Output of a DFT surrogate for possibly hypothetical materials (not first-principles results).

ML-r2SCAN+U gives NpGa2O6 (space group C2/m, #12) a valence-band separation Ev1 − Ev2 within the VBM spin channel of 0.44 eV. ML-r2SCAN predicts that Gd(GeN2)I (space group P2_1/m, #11) has a valence-band separation Ev1 − Ev2 within the VBM spin channel of 0.11 eV. ML-r2SCAN+rVV10 predicts that C26H26Cu2N8O8 (space group P-1, #2) has a valence-band separation Ev1 − Ev2 within the VBM spin channel of 0.13 eV. ML-r2SCAN+U gives Cs2CoPt3F12 (space group I-42d, #122) a valence-band separation Ev1 − Ev2 within the VBM spin channel of 0.03 eV. ML-r2SCAN+rVV10 gives VSnF6 (space group P2/c) a valence-band separation Ev1 − Ev2 within the VBM spin channel of 0.01 eV. ML-r2SCAN predicts that RbPuMoO4(SO4) (space group I-4, #82) has a valence-band separation Ev1 − Ev2 within the VBM spin channel of 0.04 eV. ML-r2SCAN+U predicts that Na3Mg2MoO6 (space group P-1, #2) has a valence-band separation Ev1 − Ev2 within the VBM spin channel of 1.66 eV. ML-r2SCAN+U predicts that Th2Cd3CuO8 (space group C2, #5) has a valence-band separation Ev1 − Ev2 within the VBM spin channel of 0.44 eV. ML-r2SCAN gives K5Zr2Cr2Ag2TeSe10 (space group P-1) a valence-band separation Ev1 − Ev2 within the VBM spin channel of 0.10 eV. ML-r2SCAN+U predicts that CuZnF4 (space group C2/m) has a valence-band separation Ev1 − Ev2 within the VBM spin channel of 0.27 eV. ML-r2SCAN+U gives NiBiF7 (space group P21/m) a valence-band separation Ev1 − Ev2 within the VBM spin channel of 0.00 eV. ML-r2SCAN predicts that SrCuMg(AsO4)2 (space group P-1, #2) has a valence-band separation Ev1 − Ev2 within the VBM spin channel of 0.21 eV. ML-r2SCAN+U gives LaNiB5O10 (space group P2_1/c, #14) a valence-band separation Ev1 − Ev2 within the VBM spin channel of 0.00 eV. ML-r2SCAN+U gives Sr3Ni2O6 (space group R-3c, #167) a valence-band separation Ev1 − Ev2 within the VBM spin channel of 0.00 eV. ML-r2SCAN+U predicts that LiCoF4 (space group C2/m, #12) has a valence-band separation Ev1 − Ev2 within the VBM spin channel of 0.05 eV. ML-r2SCAN+rVV10 gives MnScAgSe3 (space group P2_1/m, #11) a valence-band separation Ev1 − Ev2 within the VBM spin channel of 0.12 eV. ML-r2SCAN gives potassium europium double molybdate (space group P2_1/m, #11) a valence-band separation Ev1 − Ev2 within the VBM spin channel of 0.00 eV. ML-r2SCAN+rVV10 gives InNpBr4 (space group C2/c, #15) a valence-band separation Ev1 − Ev2 within the VBM spin channel of 0.02 eV. ML-r2SCAN+U predicts that Pu2La8Cr5Ti5O30 (space group P-1, #2) has a valence-band separation Ev1 − Ev2 within the VBM spin channel of 0.03 eV. ML-r2SCAN predicts that magnesium orthovanadate (space group P2_1/c, #14) has a valence-band separation Ev1 − Ev2 within the VBM spin channel of 0.01 eV. ML-r2SCAN predicts that RaLaZnRuO6 (space group I-4, #82) has a valence-band separation Ev1 − Ev2 within the VBM spin channel of 0.04 eV. ML-r2SCAN predicts that GdY(AsO4)2 (space group I-4m2, #119) has a valence-band separation Ev1 − Ev2 within the VBM spin channel of 0.02 eV. ML-r2SCAN+U predicts that SnCoSbO5 (space group Pmn21) has a valence-band separation Ev1 − Ev2 within the VBM spin channel of 0.01 eV. ML-r2SCAN+rVV10 gives K2Bi2PuSe6 (space group C2/m, #12) a valence-band separation Ev1 − Ev2 within the VBM spin channel of 0.09 eV. ML-r2SCAN+rVV10 predicts that GdCeGeI2 (space group P3m1, #156) has a valence-band separation Ev1 − Ev2 within the VBM spin channel of 0.02 eV. ML-r2SCAN gives Li9MnFeC3N6 (space group P2221) a valence-band separation Ev1 − Ev2 within the VBM spin channel of 0.01 eV. ML-r2SCAN predicts that TlCeZnAs2 (space group P3m1) has a valence-band separation Ev1 − Ev2 within the VBM spin channel of 0.16 eV. ML-r2SCAN+U predicts that Cu2GeF8 (space group P3c1, #158) has a valence-band separation Ev1 − Ev2 within the VBM spin channel of 0.01 eV. ML-r2SCAN+U gives Fe10Si3O16 (space group R-3m, #166) a valence-band separation Ev1 − Ev2 within the VBM spin channel of 0.00 eV. ML-r2SCAN predicts that Mn2(OH)3Cl (space group Pnma) has a valence-band separation Ev1 − Ev2 within the VBM spin channel of 0.00 eV. ML-r2SCAN+U gives K3Mn2Zn2WF18 (space group R-3m, #166) a valence-band separation Ev1 − Ev2 within the VBM spin channel of 0.06 eV. ML-r2SCAN+U predicts that Rb2TlCoF6 (space group Immm, #71) has a valence-band separation Ev1 − Ev2 within the VBM spin channel of 0.68 eV.